These notes report only estimates from a machine-learned model of what the named methods would give, not calculations or measurements. Some random noise has been added.

Applied to a vacancy decorated with two P on adjacent substitutional sites in α-Ge after capturing interstitial fluorine (remark: all defects neutral), estimated HSE gives the interstitial trapping energy as about 1.9 eV.
The estimated HSE prediction for the binding energy (positive if they attract) (between neutral defects) of niobium substituting for germanium adjacent to tantalum substituting for germanium in tetragonal germanium oxide is 0.2 eV.
System: interstitial vanadium paired with interstitial Cu in fluorite calcium difluoride; functional: estimated HSE; binding energy (positive means attraction) for neutral pair from neutral constituents: -0.4 eV.
We report the estimated HSE binding energy (positive if they attract) (between neutral defects) for the H-Ca pair (H_{i}–Ca_{La}) in rhombohedral LAO as 4.61 eV.
Estimated r²SCAN+rVV10 | the W(110)/ZrN(001) junction incorporating 6.0e14 sulfur atoms per square centimetre (remark: this method has passed no lab check, and failed one on pairs that react) | relaxed work of separation | 1.3 J/m^2
Next is the Au-Re pair (Au_i–Re_Si) in diamond cubic silicon (Fd-3m), where estimated HSE puts the binding energy (positive if they attract) (between neutral defects) at 1.15 eV.
The estimated HSE number for the binding energy of the complex for neutral pair from neutral constituents (positive means attraction) of the Na_Si–Co_i complex in zinc-blende SiC is 2.78 eV.
For a system consisting of a dopant-vacancy complex of composition SbBeV in diamond-cubic Ge (Fd-3m, No. 227), the estimated HSE total binding energy (neutral cluster relative to all its separate neutral parts, positive if bound) is 2.4 eV.
For gallium occupying one Ge site in the interfacial region of Os/Ge(111) (remark: an idealized interface), the segregation energy (final minus initial energy as the dopant leaves the semiconductor interior for the best interface site) at the estimated r²SCAN level of theory is about -0.6 eV.
Result for Na_Ge–W_i in Ge, estimated HSE level, binding energy (energy cost of separating the pair) for neutral pair from neutral constituents: about 2.4 eV.
The estimated r²SCAN functional places the impurity-modified work of separation for the Sb(0001)/NiSi(011) junction incorporating 8.1 atoms of boron per square nanometre (remark: not checked against measurements) at 0.6 J/m^2.
At the estimated r²SCAN level, the interfacial segregation energy for nitrogen substituting for Si where IrSi meets Si(110) (remark: an idealized interface) is -1.7 eV.
Q: What is the estimated HSE binding energy (positive if they attract) (between neutral defects) for Bi on Ga's site next to interstitial Hf in wurtzite GaN (P63mc)? A: 0.9 eV.
Applied to an extra vanadium atom between lattice sites trapped by a complex of one vacancy and four Te on adjoining lattice sites in diamond cubic silicon, estimated HSE gives the interstitial binding energy (relative to the existing neutral cluster and a distant neutral interstitial, positive if bound) as 0.5 eV.
Based on estimated r²SCAN+rVV10, the relaxed work of adhesion for the Re(0001)/MoO2(010) boundary decorated with 0.38 ML of oxygen (remark: this method has passed no lab check, and failed one on pairs that react) is estimated at 1.7 J/m^2.
